Machine-learning estimates, not calculations

ML-estimated r2SCAN+rVV10 run on Pb(111) on TaC(001) (rock salt structure) (remark: this method has passed no lab check, and failed one on pairs that react) finished: separation work = 1 J/m2
ML-estimated r2SCAN+rVV10 run on film of tetragonal Pb2ZrTiO6(100) [perovskite (110)] on cubic ZnGa2O4(110) finished: ideal work of separation (W_sep) = 2.7 J/m2